Machine-learning estimates, not calculations

Task: estimate the ML-hybrid DFT (HSE06) result for a Li<sub>i</sub>-Se<sub>O</sub> pair in monoclinic hafnium(IV) oxide (space group P2<sub>1</sub>/c, monoclinic).
Answer: binding energy (positive if they attract) (Fermi level at the host's own trapped hole's level) -1.61 eV